Please note that all values here are machine-learned estimates of the indicated method's results, not actual calculations or measurements. Some random noise has been added.

Evaluating the sequential binding energy (energy with which the preformed neutral cluster holds one further neutral interstitial) for a monovacancy with two S substituted in its first shell in diamond cubic Si (Fd-3m, No. 227) with an interstitial Na atom attached with ML-estimated DFT-HSE06 gives 2.3 eV.
The table lists the ML-estimated DFT-HSE06 attachment energy (one extra neutral interstitial joining a neutral cluster, positive if bound) for the vacancy-dopant cluster Sb4V in diamond cubic Si (No. 227) with the N interstitial attached as 0.5 eV.
Estimated association energy (neutral pair from neutral constituents, > 0 is attractive) for an Ag substitutional paired with Pd at an interstitial site in Ge (ML-estimated DFT-HSE06): 1.6 eV.
With ML-estimated DFT-HSE06, the binding energy (positive if they attract) (between neutral defects) for the Ta–Pt complex (Taᵢ–Pt_Ge) in α-germanium is about 1.87 eV.
Entry for the Nb interstitial added to a vacancy decorated with four Ga on adjacent substitutional sites in Ge (germanium): ML-estimated DFT-HSE06 sequential binding energy (energy with which the preformed neutral cluster holds one further neutral interstitial) = about 2.8 eV.
The value we adopt for the ML-estimated DFT-HSE06 attachment energy (one extra neutral interstitial joining a neutral cluster, positive if bound) of α-germanium containing O at an interstitial site attached to the B3V cluster is 2.79 eV.
If ML-estimated DFT-HSE06 is used for a cobalt–boron defect pair (Coᵢ–Bᵢ) in diamond-cubic Ge (Fd3̄m), the resulting association energy for neutral defects (positive if bound) is 1.8 eV.
With exchange and correlation described by ML-estimated DFT-HSE06, the cumulative binding energy for a dopant-vacancy complex of composition S3AlV in silicon (remark: all defects neutral) is about 9.13 eV.
We consider the carbon–cobalt complex (C_i–Co_i) in zinc-blende SiGe (long-range-ordered alloy), for which the ML-estimated DFT-HSE06 binding energy (energy released on pairing) for neutral pair from neutral constituents is about 1.1 eV.
Here the binding energy (neutral pair from neutral constituents, positive = bound) for a complex of a Zr dopant on a Ge site and the Au interstitial in zinc-blende SiGe (ordered alloy phase) is given by ML-estimated DFT-HSE06 as about 3.5 eV.
The ML-estimated DFT-HSE06 number for the binding energy (neutral defects, isolated defects minus complex) of the Nb_Ge-Ruᵢ associate in zinc-blende SiGe (F4̄3m, #216, an ordered alloy) is 1.5 eV.
Next is an extra Ti atom between lattice sites held at a vacancy whose nearest neighbours include two Sb in diamond-cubic germanium (Fd-3m), where ML-estimated DFT-HSE06 puts the trapping energy (energy released when the neutral cluster binds one more neutral interstitial) at about 2.5 eV.
ML-estimated DFT-HSE06 | a monovacancy with two In substituted in its first shell in silicon-I with a single Pt interstitial attached | interstitial trapping energy (energy before capture minus energy after, neutral charge states throughout) | about 3.1 eV
The value we adopt for the ML-estimated DFT-HSE06 binding energy (positive if they attract) (between neutral defects) of a cadmium–ruthenium defect pair (Cd(Si)–Ru(Si)) in zinc blende Si₀.₅Ge₀.₅ (chemically ordered alloy) is about 0.6 eV.
If you need the pair binding energy (positive = bound) for neutral pair from neutral constituents for a Hf-for-Ge substitution neighboring an interstitial vanadium atom in zinc-blende SiGe (F-43m, no. 216, an ordered alloy), ML-estimated DFT-HSE06 gives 1.0 eV.
The entry for the Pd_Si–Fe_i center in Si-I records the ML-estimated DFT-HSE06 binding energy (positive if bound) for neutral pair from neutral constituents as 1.7 eV.
The entry for a dopant-vacancy complex of composition GaV in Ge with a single Ag interstitial attached records the ML-estimated DFT-HSE06 neutral-interstitial binding energy as 3.5 eV.
